Estimated by a model fitted to DFT

wurtzite AlN, extra O atom between lattice sites as a nearest neighbour of a single Mg atom replacing Al / surrogate HSE06 / energy released by the reaction Mg_Al(-1) + O_i(0) → Mg_Al–O_i(-1) 0.4 eV
β-Ga2O3, Ta on Ga's site next to interstitial Be / ML-predicted HSE06 / binding energy (positive if they attract) (Ta_Ga(0) + Be_i(+2) → Ta_Ga–Be_i(+2)) 0.17 eV
fluorite CaF2, Ga on the Ca sublattice adjacent to one Cu atom in place of a host Ca atom / ML-estimated HSE06 / energy released by the reaction Cu_Ca(-1) + Ga_Ca(+1) → Cu_Ca–Ga_Ca(0) 0.75 eV
zircon (ZrSiO4), nearest-neighbor pair of an extra, interstitial Cu atom and a Sb atom occupying a Zr site / ML-HSE06 / binding energy in the neutral charge state 2.79 eV
hafnon (HfSiO4), first-neighbour pair formed by Ni at an interstitial site and substitutional Re on the Hf site / estimated HSE06 / pair binding energy for a Fermi level at the valence band's top -2.81 eV
wurtzite GaN, P on N's site next to Te on N's site / surrogate HSE06 / association energy for P_N(+1) + Te_N(+2) → P_N–Te_N(+3) 0.67 eV
diamond cubic Si (space group Fd-3m), complex of As on the Si site and a Cu interstitial / surrogate HSE06 / energy released by the reaction As_Si(+1) + Cu_i(0) → As_Si–Cu_i(+1) 0.04 eV
wurtzite ZnO, nearest-neighbor pair of a Mn atom occupying a Zn site and a Lu_Zn substitution / ML-predicted HSE06 / complex binding energy, Lu_Zn(+1) + Mn_Zn(+1) → Lu_Zn–Mn_Zn(+2) -0.3 eV
Hf0.5Zr0.5O2 in hafnia's polar orthorhombic form, with Hf and Zr in alternate (001) planes, Mg on Hf's site next to Si on Zr's site / ML-estimated HSE06 / neutral complex dissociation energy 1.3 eV
o-HfO2 (space group Pca21), complex of the Ta_Hf substitutional defect and Ti on the Hf sublattice at nearest-neighbour separation / ML-predicted HSE06 / complex binding energy, Ta_Hf(-1) + Ti_Hf(-2) → Ta_Hf–Ti_Hf(-3) -0.1 eV
4H-SiC, nearest-neighbor pair of lutetium at a carbon site and a gallium atom occupying a silicon site / surrogate HSE06 / complex binding energy with E_F at the valence band's top 1.81 eV
diamond-cubic Ge (space group Fd-3m), substitutional arsenic on the germanium sublattice next to a lithium atom at an interstitial site / surrogate HSE06 / pair binding energy for a Fermi level at mid-gap -0.33 eV
monoclinic ZrO2, Y at a site normally held by Zr adjacent to the Cu interstitial / ML-HSE06 / pair binding energy for a Fermi level at mid-gap 0.33 eV
SiGe, ordered as zinc blende (the real alloy is random), C on Si's site next to O on Si's site / ML-predicted HSE06 / neutral-state association energy 0.4 eV
2H-WSe2 (space group P63/mmc), Al on W's site next to Sr on W's site / ML-predicted HSE06 / binding energy (positive if they attract) (Al_W(0) + Sr_W(0) → Al_W–Sr_W(0)) 1.56 eV
α-quartz SiO2, Cd on Si's site next to Sc on Si's site / ML-predicted HSE06 / binding energy when E_F lies at the conduction band's bottom -1.84 eV
α-SnO (space group P4/nmm), nearest-neighbour configuration of Sc occupying one Sn site and Si occupying one Sn site / ML-HSE06 / stabilization energy of the pair in Sc_Sn(+1) + Si_Sn(0) → Sc_Sn–Si_Sn(+1) 0.18 eV
zinc-blende InP, Be_In-O_P complex / estimated HSE06 / pair binding energy at total charge 0 0.7 eV
cubic BAs (space group F-43m), Al_B-V_As complex / ML-HSE06 / binding energy (positive if they attract) (Al_B(0) + v_As(+1) → Al_B–v_As(+1)) 1.28 eV
α-Al2O3 (space group R-3c), nearest-neighbor pair of substitutional Sn on the Al sublattice and C replacing an O atom / surrogate HSE06 / binding energy for E_F pinned at the valence band's top -3.04 eV
α-quartz GeO2 (space group P3121), Al at a Ge site paired with a Si atom occupying an O site / surrogate HSE06 / binding energy (positive if they attract) (Al_Ge(-1) + Si_O(+4) → Al_Ge–Si_O(+3)) 4.19 eV
crystalline InGaZnO4, with Ga and Zn ordered in rows, nearest-neighbor pair of Re in place of one Zn atom and N replacing an O atom / ML-HSE06 / binding energy with the Fermi level at the conduction band's bottom 0.98 eV
diamond, Bi_C-Pt_C complex / ML-estimated HSE06 / E_B (neutral) 3.46 eV
Si2N2O (space group Cmc21), N at a site normally held by O and S occupying one N site on neighbouring sites / ML-HSE06 / binding energy (positive if they attract) (N_O(-1) + S_N(+1) → N_O–S_N(0)) 0.83 eV